Estimates for ideal, clean interfaces

Rh (111)/NaCl (110) (rock salt type) interface
functional: estimated r2SCAN+rVV10
remark: this method failed a lab check: a work of adhesion's change between two substrates
work of separation: 0.61 J m-2

ScPd3 (111) grown on VIr3 (110)
functional: estimated r2SCAN+rVV10
work of separation: 4.04 J m-2

I4/mcm Fe2B(001) on P42/mnm IrO2(110)
functional: estimated r2SCAN+rVV10
work of separation: 3.42 J m-2

VFeSb (100) grown on ZnGa2O4 (100)
functional: estimated r2SCAN+rVV10
work of separation: 2.39 J m-2

BaNbO3 (100) grown on ZnAl2O4 (100)
functional: estimated r2SCAN+rVV10
remark: this method failed a lab check: work of separation
work of separation: 2.71 J m-2

NbGa3 (001) grown on LiRhO2 (10-14)
functional: estimated r2SCAN+rVV10
remark: this method failed a lab check: work of separation
work of separation: 2.22 J m-2

Ag2SiS3 (001) grown on YNiBi (100)
functional: estimated r2SCAN+rVV10
work of separation: 1.64 J m-2

BiFeO3 (11-20) grown on Gd2O3 (110)
functional: estimated r2SCAN+rVV10
work of separation: 1.85 J m-2

Ti5Te4 (110) grown on Gd3GaO6 (110)
functional: estimated r2SCAN+rVV10
remark: this method failed a lab check: work of separation
work of separation: 0.84 J m-2

Al(111) on KCl(110) (rock salt structure)
functional: estimated r2SCAN+rVV10
remark: this method failed a lab check: a work of adhesion's change between two substrates
work of separation: 0.37 J m-2

HoHg (110) grown on K3AuO (110)
functional: estimated r2SCAN+rVV10
remark: this method failed a lab check: work of separation
work of separation: 1.05 J m-2

P6/mmm YGa2(10-11) on R-3m TlBiTe2(0001)
functional: estimated r2SCAN+rVV10
remark: this method failed a lab check: work of separation
work of separation: 0.5 J m-2

Fddd TiSi2(001) on P42/mnm MoO2(100)
functional: estimated r2SCAN+rVV10
work of separation: 2.49 J m-2

Hf (0001)/AlN (11−20) (wurtzite type) interface
functional: estimated r2SCAN+rVV10
remark: this method failed its lab check
work of separation: 2.72 J m-2

Pb(001) on GeO2(0001) (quartz structure)
functional: estimated r2SCAN+rVV10
remark: this method failed a lab check: a work of adhesion's change between two substrates
work of separation: 0.38 J m-2

Sb2TeSe2 (0001) grown on NaScO2 (0001)
functional: estimated r2SCAN+rVV10
work of separation: 0.38 J m-2

Fd-3m LiZn(111) on P63/mmc AuSn(10-10)
functional: estimated r2SCAN+rVV10
work of separation: 1.69 J m-2

NdSb (100) grown on ThTe (111)
functional: estimated r2SCAN+rVV10
work of separation: 1.27 J m-2

SiTe2 (0001) grown on LuMg (110)
functional: estimated r2SCAN+rVV10
work of separation: 2.09 J m-2

LaZn5 (0001) grown on MgB2 (0001)
functional: estimated r2SCAN+rVV10
work of separation: 4.17 J m-2

P4/mmm K2PtCl4(100) on I4/mcm TlSe(100)
functional: estimated r2SCAN+rVV10
work of separation: 0.2 J m-2

Nb5Se4 (100) grown on Ba3As14 (010)
functional: estimated r2SCAN+rVV10
remark: this method failed a lab check: work of separation
work of separation: 0.89 J m-2

TiC (100) grown on Cr (110)
functional: estimated r2SCAN+rVV10
work of separation: 3.53 J m-2

R-3c LaCuO3(11-20) on Fm-3m Ir2P(110)
functional: estimated r2SCAN+rVV10
work of separation: 2.1 J m-2